These calculated values have been blurred a little, so none is exact

A complex of a Sc substitutional on Al and a N-site vacancy in wurtzite AlN was studied in approximate HSE06 hybrid DFT (remark: at or just beyond a band edge in HSE06), where its (2-/3-) defect level above the top of the valence band equals 5.22 eV.

Within approximate HSE06 hybrid DFT, an Y substitutional on Hf in HfO2 (Pca21) is found to have a (0/-) defect level above the top of the valence band of 0.17 eV.

A complex of a Sc substitutional on Si and a Ti substitutional on Si in 4H-SiC was studied in approximate HSE06 hybrid DFT (remark: at or just beyond a band edge in HSE06), where its (+/0) defect level above the top of the valence band equals -0.4 eV.

Within approximate HSE06 hybrid DFT, a complex of a B substitutional on Si and a B substitutional on Si in sinoite (Si2N2O) is found to have a (-/2-) defect level above the top of the valence band of 2.89 eV.

Within approximate HSE06 hybrid DFT, a complex of a Ga substitutional on In and a N substitutional on O in bixbyite In2O3 (Ia-3) is found to have a (3+/2+) defect level above the top of the valence band of 1.57 eV.

Within approximate HSE06 hybrid DFT, Sn on In's site next to a vacancy of In in zinc-blende InP (F-43m) (remark: Sn_In–v_In(0) can rearrange into a lower defect; Sn_In–v_In can rearrange into a lower defect) is found to have a (0/-) defect level above the top of the valence band of 0.66 eV.

Within approximate HSE06 hybrid DFT, In on Ga's site next to Zn on Ga's site in wurtzite GaN (P63mc) is found to have a (0/-) defect level above the top of the valence band of 0.12 eV.

A complex of a N substitutional on O and a N substitutional on O in low quartz (SiO2) was studied in approximate HSE06 hybrid DFT (remark: the host may rearrange around N_O–N_O(0); N_O–N_O(0) may not be converged), where its (+/0) defect level above the top of the valence band equals 2.45 eV.

Within approximate HSE06 hybrid DFT, Li on Zn's site next to a vacancy of Ga in InGaZnO4 (P2/m) (an ordered alloy) (remark: Li_Zn–v_Ga(0) can rearrange into a lower defect; the host may rearrange around Li_Zn–v_Ga(-1); Li_Zn–v_Ga can rearrange into a lower defect) is found to have a (0/-) defect level above the top of the valence band of 1.46 eV.

Within approximate HSE06 hybrid DFT, a complex of an Al substitutional on La and a N substitutional on O in A-La2O3 is found to have a (4+/2+) defect level above the top of the valence band of 1.54 eV.

Within approximate HSE06 hybrid DFT, La on Hf's site next to Ta on Hf's site in HfZrO4 (Pc) (an ordered alloy) (remark: some electrons of La_Hf–Ta_Hf(-4) may be the host's own; some electrons of La_Hf–Ta_Hf(-5) may be the host's own; La_Hf–Ta_Hf(-5) may not be converged) is found to have a (4-/5-) defect level above the top of the valence band of 5.34 eV.

Within approximate HSE06 hybrid DFT, a complex of a P substitutional on Ge and a Si substitutional on Ge in α-quartz GeO2 (remark: P_Ge–Si_Ge(-1) has rearranged away from the named sites; the host may rearrange around P_Ge–Si_Ge(-1)) is found to have a (+/-) defect level above the top of the valence band of 5.81 eV.

A complex of a N substitutional on O and a Sb substitutional on Sn in rutile SnO2 (P42/mnm) was studied in approximate HSE06 hybrid DFT (remark: N_O–Sb_Sn(+6) may not be converged; the host may rearrange around N_O–Sb_Sn(+6)), where its (6+/+) defect level above the top of the valence band equals -0.17 eV.

A Be substitutional in cubic diamond (C) was studied in approximate HSE06 hybrid DFT, where its (0/-) defect level above the top of the valence band equals 1.16 eV.

Within approximate HSE06 hybrid DFT, a complex of a B substitutional on Mg and a Sc substitutional on Mg in MgO (Fm-3m) is found to have a (2+/+) defect level above the top of the valence band of 4.71 eV.

La on Al's site next to a vacancy of O in α-Al2O3 (R-3c) was studied in approximate HSE06 hybrid DFT, where its (0/-) defect level above the top of the valence band equals 7.21 eV.

Within approximate HSE06 hybrid DFT, a complex of a Ga substitutional on Ti and an O-site vacancy in rutile (TiO2) (remark: sensitive to the host's soft mode) is found to have a (+/0) defect level above the top of the valence band of 2.94 eV.

Within approximate HSE06 hybrid DFT, Li on Ga's site next to Ti on Ga's site in β-Ga2O3 (C2/m) is found to have a (0/-) defect level above the top of the valence band of 0.69 eV.

Within approximate HSE06 hybrid DFT, a complex of a La substitutional on Sr and a Ti-site vacancy in tetragonal SrTiO3 (I4/mcm) (remark: sensitive to the host's soft mode; the perfect host can distort, which the reference lacks; the host may rearrange around La_Sr–v_Ti(+1); La_Sr–v_Ti can rearrange into a lower defect) is found to have a (+/3-) defect level above the top of the valence band of 1.44 eV.

Within approximate HSE06 hybrid DFT, Ga on Ge's site next to a vacancy of Ge in diamond-cubic Ge (Fd-3m) is found to have a (-/2-) defect level above the top of the valence band of 0.44 eV.

Within approximate HSE06 hybrid DFT, Si on Y's site next to Si on Y's site in cubic Y2O3 (Ia-3) (remark: the host may rearrange around Si_Y–Si_Y(0)) is found to have a (2+/0) defect level above the top of the valence band of 4.72 eV.

Within approximate HSE06 hybrid DFT, a complex of a Ti substitutional on Si and H at an interstitial site in beta-Si3N4 (remark: some electrons of Ti_Si–H_i(-3) may be the host's own) is found to have a (2-/3-) defect level above the top of the valence band of 5.68 eV.

Within approximate HSE06 hybrid DFT, a complex of a Cl substitutional on Se and a Re substitutional on W in 2H-WSe2 is found to have a (2+/+) defect level above the top of the valence band of 0.09 eV.

Within approximate HSE06 hybrid DFT, a complex of a Ga substitutional on Sn and a Ga substitutional on Sn in α-SnO is found to have a (2+/0) defect level above the top of the valence band of 0.19 eV.